Machine-learning estimates, not calculations

When the Ga_Si-Na_Si pair in alpha-quartz SiO2 is calculated with estimated HSE06, the association energy for Ga_Si(-1) + Na_Si(-3) → Ga_Si–Na_Si(-4) is -2.19 eV. When an extra, interstitial F atom paired with interstitial N in wurtzite BeO is calculated with estimated HSE06, the binding energy for F_i(0) + N_i(+2) → F_i–N_i(+2) is 1.96 eV. We ran surrogate HSE06 on Si occupying one Hf site adjacent to Be at an interstitial site in polar orthorhombic HfO2 and found that its defect-pair binding energy for Si_Hf(-2) + Be_i(0) → Si_Hf–Be_i(-2) is 1.38 eV. We ran surrogate HSE06 on a Ni atom at an interstitial site beside Fe at a B site in h-BN (P63/mmc) and found that its complex binding energy for total charge 0 is 1.72 eV.